Output of a DFT surrogate (not calculations):

ML-r²SCAN gives CuPb(SO4)2 [No. 12] (temp. 300 K) a phononic thermal diffusivity of 0.52 mm²/s.
ML-r2SCAN+rVV10 gives Sr5As2S2 [No. 63] (temp. 300 K) a phononic thermal diffusivity of 1.18 mm²/s.
ML-r²SCAN predicts that Ca4P6N12S [No. 217] (temp. 300 K) has a phononic thermal diffusivity of 2.29 mm²/s.
ML-r²SCAN predicts that Li4NH [I41/a] (at 300 K) has a phononic thermal diffusivity of 2.78 mm²/s.
ML-r²SCAN gives GaBaO4 [No. 14] (temp. 300 K) a phononic thermal diffusivity of 0.75 mm²/s.
ML-r²SCAN gives CaYCuTeS2 [No. 63] (temp. 300 K) a phononic thermal diffusivity of 1.77 mm²/s.
ML-r²SCAN gives CaNd2PtO5 [P4/mbm] (at 300 K) a phononic thermal diffusivity of 1.18 mm²/s.
ML-r²SCAN gives MgGa2GeO6 [No. 15] (temp. 300 K) a phononic thermal diffusivity of 2.50 mm²/s.